At the ML-r²SCAN+rVV10 with HSE06 band edges level, Ta(110) on LiTaO3(11−20) (lithium niobate structure) shows a barrier height ΦBn of 1.08 eV. According to ML-r²SCAN+rVV10 with HSE06 band edges, LiGaO2 (100) covered by Pt (111) has a barrier height ΦBn of 2.29 eV. According to ML-r²SCAN+rVV10 with HSE06 band edges, MgAl2O4 (001) covered by V (110) has a barrier height ΦBn of 2.41 eV. According to ML-r²SCAN+rVV10 with HSE06 band edges, CuZn(110) on LaGaO3(010) (orthorhombic perovskite structure) has a barrier height ΦBn of 2.70 eV. According to ML-r²SCAN+rVV10 with HSE06 band edges, AlPO4 (10−12) covered by Au (001) has a barrier height ΦBn of 3.31 eV. At the ML-r²SCAN+rVV10 with HSE06 band edges level, LiF (001) covered by Mo (110) shows a barrier height ΦBn of 5.89 eV. According to ML-r²SCAN+rVV10 with HSE06 band edges, LaPO4 (010) covered by Ni (001) has a barrier height ΦBn of 3.55 eV. At the ML-r²SCAN+rVV10 with HSE06 band edges level, baddeleyite-type ZrO2 (111) covered by W (110) shows a barrier height ΦBn of 1.30 eV.